## In0.125Al0.4375Ga0.4375As/In0.3125Al0.6875As on GaAs(001)
ML-HSE06 + SOC results
remark: this method failed a lab check
valence-band offset (In<sub>0.125</sub>Al<sub>0.4375</sub>Ga<sub>0.4375</sub>As minus In<sub>0.3125</sub>Al<sub>0.6875</sub>As): 0.06 eV

## orthorhombic AgMgZn in Pmma, no. 51
ML-r2SCAN results
heat of formation: -0.12 eV per atom

## tetragonal Bi<sub>4</sub>Pb<sub>3</sub>Pd<sub>3</sub> in I422, no. 97
ML-r²SCAN+rVV10 results
B<sub>0</sub>: 76 GPa

## monoclinic Ge<sub>7</sub>HfO<sub>16</sub> in P2, no. 3
ML-r2SCAN results
G-modulus: 27.0 GPa